Predictions of a model fitted to DFT for known or invented materials (not first-principles results).

a-In0.75Sn0.15Zn0.1O1.525 / ML-r2SCAN+rVV10 (remark: a learned potential made the glass) / mass density: 6.8 g/cm3
PrMg16CoBi2O22 in R-3m, No. 166 / ML-r2SCAN+U / effective mass of holes: 3.1 m0